ML-r²SCAN+rVV10 predicts that S/Sb site exchange in SSb<sub>3</sub>Se<sub>6</sub> (R3m, no. 160) (charge: 0) has an antisite pair formation energy (nearby sites) of 0.98 eV. ML-r2SCAN meta-GGA predicts that a Re<sub>3</sub>Ti/a-HfO<sub>2</sub> stack, with 2 O/nm² at the interface (remark: a learned potential made the glass) has an ideal work of separation with unrelaxed surfaces of 3.47 J/m². ML-r²SCAN with HSE06 band edges gives Si<sub>i</sub> in Cu<sub>4</sub>N<sub>4</sub>Si (P6<sub>3</sub>mc, no. 186) (in the growth regime where the defect forms most readily) (remark: further charges may be stable) a midgap formation energy of 5.10 eV. ML-r²SCAN+U and HSE06 predicts that Sn2ZrGe4O12 (P4/nbm) has a high-frequency dielectric constant ε<sub>∞</sub> of 3.92. ML-r2SCAN meta-GGA gives Ca<sub>2</sub>La<sub>2</sub>O<sub>5</sub> (P-3, no. 147) a high-frequency dielectric constant ε<sub>∞</sub> (r2SCAN) of 4.01. ML-r²SCAN with HSE06 band edges gives V<sub>O</sub> in Li<sub>2</sub>O<sub>13</sub>Ti<sub>6</sub> (C2/m, no. 12) (in the growth regime where the defect forms most readily) (remark: further charges may be stable) a midgap formation energy of -0.94 eV. ML-r²SCAN with HSE06 band edges predicts that Ta<sub>2</sub>AlC on 4H-SiC (000-1) (remark: this method failed a lab check) has an electron injection barrier of 0.32 eV. ML-r²SCAN+rVV10 with HSE06 band edges predicts that P4<sub>2</sub>/nmc zirconia (001) with a P4/nmm BaHfN<sub>2</sub> (001) overlayer, coincidence cell 2 has a VBO (film relative to the substrate) of 4.87 eV. ML-r2SCAN meta-GGA gives a dilute Sr solute in Au (Im-3m) an enthalpy of solution from the pure element of -1.41 eV. ML-r²SCAN+rVV10 gives P2<sub>1</sub>3 rhodium silicide (100) with a Cmc2<sub>1</sub> dicesium trisulfide (110) overlayer (remark: this method failed a lab check) a work of interfacial separation of 0.63 J/m². ML-r²SCAN+rVV10 gives Fm-3m iridium (100) with a Fm-3m titanium carbide (100) overlayer (remark: this method failed a lab check) a work of interfacial separation of 3.98 J/m². ML-r²SCAN+rVV10 predicts that ZnInTeAsPb4S7 (C2/c) has a Tr(κ<sub>L</sub>)/3 of the isotopically pure material at room temperature (BTE, r2SCAN functional) of 0.57 W/mK. ML-r²SCAN+rVV10 predicts that C<sub>2</sub>H<sub>5</sub>N<sub>11</sub>O<sub>2</sub> (P-1, no. 2) has an effective hole mass of 10.2 m_e. ML-r2SCAN meta-GGA predicts that Rb2LiPO4 (Cmc21) has an estimated electronic band gap of 5.30 eV. ML-r²SCAN with HSE06 band edges gives VAu<sub>2</sub> on 6H-SiC (0001) (remark: this method failed a lab check) an electron injection barrier of 1.40 eV. an ML model of a learned potential gives aluminum strontium oxide glass (Sr/(Al+Sr) = 0.39) a density ρ of 3.54 g/cm^3. ML-r2SCAN meta-GGA predicts that Ge<sub>2</sub>Li<sub>2</sub>S<sub>5</sub> (Imm2, no. 44) has a bulk modulus of 29.0 GPa. ML-r²SCAN with HSE06's shift gives Te-S-As glass (31 at.% S and 24 at.% As, balance Te) (remark: a learned potential made the glass; this method failed a lab check) an estimated Tauc optical gap of 0.83 eV. ML-r2SCAN meta-GGA predicts that the (10-11) surface of ZrPt3 (R-3m) has a S adsorption energy (r2SCAN) of -2.09 eV. an ML model of a learned potential gives strontium germanium oxide glass (Sr<sub>0.79</sub>Ge<sub>0.21</sub>O<sub>1.21</sub>) a density ρ of 4.30 g/cm^3. ML-r2SCAN meta-GGA gives Au/Ge site exchange in Au<sub>2</sub>Ge (Pnma, no. 62) (charge: 0) an antisite pair formation energy (nearby sites) of 0.38 eV. ML-r²SCAN+rVV10 predicts that Pm-3m barium stannate (110) with a Cmce cobalt digermanide (201) overlayer, coincidence cell 2 (remark: this method failed a lab check) has a work of interfacial separation of 1.45 J/m². ML-r²SCAN with HSE06 band edges gives Ca on Ba's site in Ba2MgGa2P4 (C2/m) (in the growth that favours it most) (remark: further charges may be stable) a midgap formation energy of 0.44 eV. ML-r2SCAN meta-GGA gives AgPt<sub>4</sub>Se<sub>8</sub> (F-43m, no. 216) a Drude plasma frequency of 1.95 eV. ML-r²SCAN+rVV10 gives ClH<sub>8</sub>NO<sub>6</sub>Se<sub>7</sub> (P-1, no. 2) an estimated electronic band gap of 2.27 eV. ML-r²SCAN+rVV10 with HSE06 band edges predicts that the Cmcm scandium monosilicide (001)/Pnma bismuth selenide (101) interface (remark: this method failed a lab check) has an electron injection barrier of -0.31 eV. ML-r²SCAN+rVV10 predicts that a (02-21)-oriented Fe<sub>6</sub>Ga<sub>2</sub>O surface (P-3m1, no. 164) has an E<sub>vac</sub> − E<sub>F</sub> of 4.48 eV. ML-r²SCAN with HSE06's shift predicts that amorphous Ti70Nb18Zr6Ga6 oxide (remark: a learned potential made the glass; this method failed a lab check) has an estimated Tauc optical gap of 4.06 eV. ML-r²SCAN+rVV10 with HSE06 band edges predicts that Si-ended lanthanum oxyorthosilicate (010) covered by CuAu (101) has an electron injection barrier of 2.66 eV. ML-HSE06 hybrid DFT predicts that Pd<sub>2</sub>Pt<sub>2</sub>Se<sub>3</sub>Te (I-42m, no. 121) has an estimated electronic band gap of 0.00 eV. ML-r²SCAN+rVV10 with HSE06 band edges predicts that single-layer palladium disulfide in contact with iridium (111) (remark: this method failed a lab check) has an electron injection barrier of 0.75 eV. ML-HSE06 hybrid DFT gives BaGeSb<sub>2</sub>Te<sub>6</sub> (R-3, no. 148) an estimated electronic band gap of 0.85 eV.